Estimates for ideal, clean interfaces

iron(100) (Im-3m)/yttrium disilicide (10-11) (P6/mmm) interface by estimated r²SCAN+rVV10 -> work of separation (WoS) 3.47 J m-2
I4/mmm VNi3(101) on Cmcm ZrTe5(010) by estimated r²SCAN+rVV10 -> work of separation (WoS) 2.2 J m-2
iron(111) (Im-3m)/osmium(0001) (P63/mmc) interface by estimated r²SCAN+rVV10 -> work of separation (WoS) 4.53 J m-2
indium bismuthide (001) (P4/nmm)/SRO(010) (Pnma) interface by estimated r²SCAN+rVV10 -> work of separation (WoS) 0.8 J m-2
strontium zirconate (110) (Pm-3m)/magnesium silicon arsenide (101) (I-42d) interface by estimated r²SCAN+rVV10 -> work of separation (WoS) 1.14 J m-2
Fd-3m YIr2(111) on Fm-3m TaN(100) by estimated r²SCAN+rVV10 -> work of separation (WoS) 2.63 J m-2
Ga3PO7(11-20) (R3m)/Ca4Bi2O(001) (I4/mmm) interface by estimated r²SCAN+rVV10 -> work of separation (WoS) 2.02 J m-2
tin(101) (I41/amd)/aluminum phosphide (111)A (F-43m) interface by estimated r²SCAN+rVV10 (remark: this method failed a lab check: work of separation) -> work of separation (WoS) 1.17 J m-2
CuPd(110)–calcium carbonate (10−14) interface by estimated r²SCAN+rVV10 (remark: this method failed a lab check: a work of adhesion's change between two substrates) -> interfacial cleavage energy 0.73 J m-2
boron phosphide (100) (F-43m)/Ba5Sb4(100) (Cmce) interface by estimated r²SCAN+rVV10 -> work of separation (WoS) 1.57 J m-2
P63/mmc V2AlC(0001) on Pnna BiTaO4(010) by estimated r²SCAN+rVV10 (remark: this method failed a lab check: work of separation) -> work of separation (WoS) 2.05 J m-2
Sc5Si3(0001) (P63/mcm)/silicon nitride (0001) (P63/m) interface by estimated r²SCAN+rVV10 (remark: this method failed a lab check: work of separation) -> work of separation (WoS) 4.06 J m-2